Estimates for ideal, clean interfaces

Calculations on P4/mmm TiAlN2(001) [rock salt (100)] with a Pm-3m TbZn(110) overlayer with ML-predicted r2SCAN+rVV10 yield a work of separation of 2.3 J/m².

With ML-predicted r2SCAN+rVV10, we obtain for Fm-3m Pt(100) on P4/mbm V3B2(110) a work of separation of 6.4 J/m².

Calculations on P4/nmm BiOI(001) with a Pm-3m AuZn(110) overlayer with ML-predicted r2SCAN+rVV10 (remark: this method failed a lab check: work of separation) yield a work of separation of 0.4 J/m².

Calculations on Na(110) bonded to Ti5Si3(10−10) with ML-predicted r2SCAN+rVV10 (remark: this method has passed no lab check, and failed one on pairs that react) yield a work of separation of 1.2 J/m².

With ML-predicted r2SCAN+rVV10, we obtain for Fm-3m ZrB12(100) with a Cmcm Y3Ge4(001) overlayer a work of separation of 2.6 J/m².

Calculations on F-43m SiC(110) with a Fm-3m Ni(111) overlayer with ML-predicted r2SCAN+rVV10 (remark: this method failed a lab check: work of separation) yield a work of separation of 3.8 J/m².

Calculations on Fm-3m SrF2(111) with a Fm-3m Th(100) overlayer with ML-predicted r2SCAN+rVV10 (remark: this method failed a lab check: work of separation) yield a work of separation of 0.7 J/m².

Calculations on Fm-3m NaF(100) with a Pa-3 ZnSe2(100) overlayer with ML-predicted r2SCAN+rVV10 yield a work of separation of 0.3 J/m².